Machine-learning estimates, not calculations

compound  method  ideal work of separation (W_sep) [J m-2]
L12 VIr3 (100) on a hcp Er (10-10) substrate  estimated r2SCAN+rVV10  4.85